# Output of a DFT surrogate for possibly hypothetical materials

1. monoclinic SrCaFeTaO6 [P2_1, #4]: ML-r2SCAN meta-GGA (remark: without LO-TO splitting) highest optical phonon frequency at Γ 838 cm⁻¹
2. tetragonal Ce2O2Se [I4/mmm, #139]: ML-r²SCAN+U (remark: without LO-TO splitting) highest optical phonon frequency at Γ 455 cm⁻¹
3. monoclinic Rb4Li2Se4S2O9 [P2_1/c, #14]: ML-r2SCAN meta-GGA (remark: without LO-TO splitting) highest optical phonon frequency at Γ 1022 cm⁻¹
4. rhombohedral Ba4HfSe6 [R-3c, #167]: ML-r²SCAN+rVV10 (remark: without LO-TO splitting) highest optical phonon frequency at Γ 193 cm⁻¹
5. triclinic NaNi4(PO4)6 [P-1, #2]: ML-r2SCAN meta-GGA (remark: without LO-TO splitting) highest optical phonon frequency at Γ 1189 cm⁻¹
6. orthorhombic ScInS3 [Fddd, #70]: ML-r²SCAN+rVV10 (remark: without LO-TO splitting) highest optical phonon frequency at Γ 360 cm⁻¹
7. monoclinic CoU2F10·8H2O [P2_1/c, #14]: ML-r²SCAN+U (remark: without LO-TO splitting) highest optical phonon frequency at Γ 3630 cm⁻¹
8. triclinic AgHgF5 [P-1, #2]: ML-r2SCAN meta-GGA (remark: without LO-TO splitting) highest optical phonon frequency at Γ 552 cm⁻¹